crystal & symmetry & system & method & VBM depth below vacuum [eV] \\
\hline
SrCoZr2N4 (151) surface & Cmcm & from the bulk band edges & ML-DFT-HSE06 & 3.63 \\